monolayer PtS2 on Cr(110); ML-r²SCAN+rVV10; unrelaxed W$_{sep}$: 2.6 J/m²
HfScTiMo3Rh12 in P3m1; ML-r²SCAN; formation energy from the elements: -0.5 eV per atom
orthorhombic Ba$_2$La$_4$As$_3$Rh$_3$ in Pmmm; ML-r²SCAN+rVV10; ħω_p: 2.1 eV
bilayer of VIrTe$_4$; ML-r²SCAN+rVV10 (remark: this method failed a lab check); separation work: 0.41 J/m²
cubic AuCuCaSc in F-43m; ML-r²SCAN; estimated E$_g$: 0.0 eV
LaGdInSnSe4 in Fm-3m; ML-r²SCAN; formation energy from the elements: -1.4 eV per atom
hexagonal Zn$_3$Cu$_2$Y in P6/mmm; ML-r²SCAN; resistivity ρ at 300 K: 15 μΩ-cm
trigonal Tl$_3$Am$_3$La$_2$K$_2$S$_{10}$(0001) in P31m; ML-r²SCAN; specific surface energy: 0.2 J/m²
Ge2Se3 in P-31m, (0001) surface; ML-r²SCAN; VBM depth below vacuum: 5.9 eV
La2CuZn5 in Cmcm; ML-r²SCAN; ħω_p: 3.0 eV
Fm-3m NiSi2(111) on Fm-3m Au(111), fit 2; ML-r²SCAN+rVV10 (remark: this method failed a lab check); interface separation energy: 2.2 J/m²
Ni15IrZn4 in P4/mmm, (114) surface; ML-r²SCAN; specific surface energy: 2.0 J/m²
amorphous Si35Te65; ML-HSE (remark: a learned potential made the glass); estimated E$_g$ excluding tail states: 1.8 eV
amorphous Nb$_2$O$_5$/Ga$_2$O$_3$/Ta$_2$O$_5$-doped ZrO$_2$ (7.8 mol% Nb$_2$O$_5$, 1.7 mol% Ga$_2$O$_3$ and 1.7 mol% Ta$_2$O$_5$); ML-r²SCAN with HSE06's shift (remark: a learned potential made the glass; this method failed a lab check); estimated Tauc band gap: 4.5 eV
SrHf$_{0.25}$Sn$_{0.75}$O$_3$/LaScO$_3$ interface on BaTiO$_3$(001); an ML model of a dielectric-dependent hybrid + SOC (remark: this method failed a lab check); electron barrier from SrHf$_{0.25}$Sn$_{0.75}$O$_3$ into LaScO$_3$: 1.4 eV
monoclinic Sn$_3$Ga$_4$O$_{12}$ in P2/m; ML-r²SCAN; static k value: 11
hexagonal RuC$_2$ in P6/mmm, carbon vacancy diffusion, path: the easiest; ML-r²SCAN on a learned potential's paths; migration energy ΔE$_m$: 1.4 eV
Cd4Ga6S13 in I-43m; ML-r²SCAN; G-modulus: 22 GPa
orthorhombic NiZr$_2$Sb$_2$ in Pmc2$_1$; ML-r²SCAN; estimated E$_g$: 0.0 eV
amorphous Si64Mg36 oxynitride with 66% N; ML-r²SCAN (remark: a learned potential made the glass); static relative permittivity ε$_r$: 9
Ac7Bi8PdPt8 in P3m1, (11-20) surface; ML-r²SCAN; work function Φ: 3.6 eV
tetragonal NH$_4$AgBr$_3$ in P-4m2; ML-r²SCAN; formation energy from the elements: -0.5 eV per atom
tetragonal MnBa$_2$F$_6$ in I4/mmm; ML-r²SCAN+U; hole effective mass: 20 mₑ
monoclinic AlIn$_2$AsP$_2$ in C2; ML-r²SCAN+rVV10; electron band mass: 0.13 mₑ
In$_{0.875}$Ga$_{0.125}$As$_{0.3125}$P$_{0.6875}$/AlAs$_{0.8125}$Sb$_{0.1875}$ interface on InP(001); ML-HSE06 + SOC (remark: this method failed a lab check); electron barrier from In$_{0.875}$Ga$_{0.125}$As$_{0.3125}$P$_{0.6875}$ into AlAs$_{0.8125}$Sb$_{0.1875}$: 0.5 eV
trigonal Ir$_2$Fe$_6$Mn$_2$Sc$_2$Ba$_2$O$_{23}$ in P-31c; ML-HSE; estimated E$_g$: 0.8 eV
triclinic RhGdO$_4$·H$_2$O in P-1; ML-r²SCAN; G-modulus: 46 GPa
actinium lanthanum scandium nitride AcLaSc$_{2}$N$_{4}$ in C2; ML-HSE; ion-clamped dielectric constant: 7.4
MgHg2Se3 in Imm2, La on Hg's site; ML-DD-RSH-CAM (remark: further charges may be stable); (+1/0) thermodynamic transition level above the valence band edge: 1.3 eV
KSmS$_2$(10-14) (R-3m)/La$_2$Zr$_2$O$_7$(110) (Fd-3m); ML-r²SCAN+rVV10 with HSE06 band edges (remark: 4f levels left out); hole barrier from KSmS$_2$ into La$_2$Zr$_2$O$_7$: 1.8 eV
Ag3BrAt3 in P63/m; ML-r²SCAN+rVV10; estimated E$_g$: 0.0 eV
monoclinic Hf$_3$Ca$_2$Li$_4$F$_{20}$ in P2$_1$/m; ML-HSE; estimated E$_g$: 9.4 eV